Machine-learning estimates, not calculations

Q: What does estimated r2SCAN+rVV10 give for the Sr3BiN(110) (Pm-3m)/CdF2(110) (Fm-3m) interface?
A: The work of separation is 1.7 J m⁻².

Task: estimate the estimated r2SCAN+rVV10 result for the TiB(001) (Pnma)/InP(100) (F-43m) interface (remark: this method failed a lab check: work of separation).
Answer: work of separation 3.1 J m⁻²

Q: What does estimated r2SCAN+rVV10 give for the Ir3Si(001) (I4/mcm)/MgTiO3(01-12) (R-3) interface (remark: this method failed a lab check: work of separation)?
A: The work of separation is 2 J m⁻².

Q: What does estimated r2SCAN+rVV10 give for the LiBr(110) (Fm-3m)/ZnO(11-20) (P63mc) interface?
A: The work of separation is 0.6 J m⁻².

Task: estimate the estimated r2SCAN+rVV10 result for TiAl(101) on a ZrN(001) (rock salt type) substrate (remark: this method has passed no lab check, and failed one on pairs that react).
Answer: work of separation 2.3 J m⁻²

Task: estimate the estimated r2SCAN+rVV10 result for the HfS2(0001) (P-3m1)/KAgO(110) (I4/mmm) interface.
Answer: work of separation 0.4 J m⁻²

Task: estimate the estimated r2SCAN+rVV10 result for the TaP(001) (I41md)/TlBiTe2(01-12) (R-3m) interface (remark: this method failed a lab check: work of separation).
Answer: work of separation 2.6 J m⁻²

Task: estimate the estimated r2SCAN+rVV10 result for P63/mmc AgAlO2(10-10) on Pm-3m CsBr(110).
Answer: work of separation 0.5 J m⁻²